| Compound | Space group | Case | Functional | Remark | Result |
|---|---|---|---|---|---|
| K₈N₂Se | I4₁md | - | ML-r²SCAN | - | estimated band gap 0.27 eV |
| interface between RuAl(110) and wurtzite-type BeO(101̄0) | - | - | ML-r2SCAN+rVV10 with HSE06 band edges | - | n-SBH 5.29 eV |
| RbGaI₄ | Pnma | - | ML-r2SCAN+rVV10 | without LO-TO splitting | highest Γ-point phonon frequency 231 1/cm |
| CsCuCl3 | C2/m | - | ML-r2SCAN+rVV10 | - | incompressibility 18.9 GPa |
| amorphous Mg₀.₆₉Sr₀.₂₃Ta₀.₀₈O₁.₁₂ | - | - | ML-r2SCAN+rVV10 | a learned potential made the glass | mass density 4.07 g/cc |
| MnF4 | P21/c | - | ML-r2SCAN+U+rVV10 | - | incompressibility 27.1 GPa |
| Ga₂CS | P3̄m1 | - | ML-r²SCAN | - | formation energy -0.35 eV per atom |
| ordered Ba₀.₆₂₅Sr₀.₁₂₅Ca₀.₂₅Te₀.₂₅S₀.₇₅ | P1 | T = 300 K | ML-r2SCAN+rVV10 | - | lattice contribution to thermal conductivity in the isotopically pure limit 2.41 W/m·K |
| amorphous Si₀.₆₆B₀.₂₁Al₀.₁₃O₁.₈₃ | - | - | ML-r2SCAN+rVV10 | a learned potential made the glass | E_form -2.90 eV per atom |
| IrCu₅Al₂ | P4̄m2 | neutral Al vacancy (V_Al), Al-rich chemical potentials | ML-r²SCAN | - | formation enthalpy 2.20 eV |
| Cd(101̄0)/ML ZrSe₂ | - | - | ML-r2SCAN+rVV10 | - | ideal work of separation (unrelaxed) 0.50 J m⁻² |
| La₃Al₂In₂Co₄Ir | P1 | - | ML-r²SCAN | - | shear modulus of elasticity 31.7 GPa |